Machine-learning estimates, not calculations

ML-HSE run on 3C-SiC (No. 216), (Be_Si–Cl_Si) defect complex finished: complex binding energy for EF at the VBM (energy cost of separating the pair) = 1.33 eV
ML-HSE run on hafnon (HfSiO4), (In_Hf–Ti_Si) defect complex (remark: shallow levels aren't counted) finished: (0/-) acceptor level above the valence band = 0.61 eV